Every entry in this file is a machine-learned estimate of what the listed functional would return, not a calculated or measured result. Some random noise has been added.

Property: defect-pair binding energy (all species neutral, positive for attraction); system: Pd at a site normally held by In immediately neighbouring a single Hf atom replacing In in InP; ML-HSE06 value: about 0.68 eV.
As for an adsorbed Mn atom with one Mo atom adsorbed on the sheet as its nearest neighbour in monolayer MoS2, the neutral-state binding energy with ML-HSE06 comes out at 1.7 eV.
With exchange and correlation described by ML-HSE06, the pair stabilization energy (energy saved by combining two neutral defects into a neutral complex) for the 1NN complex of the Cr-on-B substitution with O at a site normally held by N in cubic BN is 0.8 eV.
Our ML-HSE06 estimate of the defect-pair binding energy for a single O vacancy with the Sb_Si substitutional defect as its nearest neighbour in ZrSiO4 (remark: all defects neutral) is 4.1 eV.
For the complex binding energy (sum of the two neutral formation energies minus that of the neutral pair) of the Hf_i defect directly beside one Ta atom in place of a host Ga atom in GaAs, ML-HSE06 yields about 1.2 eV.
Within the ML-HSE06 approximation, the neutral complex binding energy for the first-neighbour pair formed by an extra F atom between lattice sites and Ta on the Ti sublattice in tetragonal SrTiO3 takes the value 3.40 eV.
As for the 1NN complex of an extra Co atom on the monolayer with one Cr atom in place of a host Mo atom in monolayer MoSe2, the neutral binding energy (referenced to the two isolated neutral defects, positive if pairing is favoured) with ML-HSE06 comes out at 2.1 eV.
ML-HSE06 puts the binding energy (energy released when two neutral defects form a neutral pair) for the Cu_i defect immediately neighbouring Cu occupying one Ti site in rutile TiO2 at 3.3 eV.
Applied to Be occupying one Y site next to Ta at an interstitial site in Y2O3 (Ia-3), ML-HSE06 gives the pair binding energy (energy of the isolated neutral defects minus that of the neutral pair) as about 7.29 eV.
Density functional theory with ML-HSE06 puts the pairing energy (isolated neutral defects minus neutral pair, positive if bound) for the Mn_Si substitutional defect in the first coordination shell of one S atom in place of a host C atom in 3C-SiC at 2.8 eV.
ML-HSE06 puts the defect-defect binding energy for one O atom in place of a host As atom with the Na_i defect as its nearest neighbour in zinc-blende BAs (remark: all defects neutral) at about 2.9 eV.
